ML estimates:

ML-r²SCAN+rVV10 run on PrHg (100) (Pm-3m)/TaP (001) (I41md) interface (remark: this method failed a lab check) finished: work per unit area to separate the interface into two free surfaces = 3.4 J/m^2
ML-r²SCAN+rVV10 run on Au (100) (Fm-3m)/HgSb2O6 (100) (P42/mnm) interface (remark: this method failed a lab check) finished: work per unit area to separate the interface into two free surfaces = 1.2 J/m^2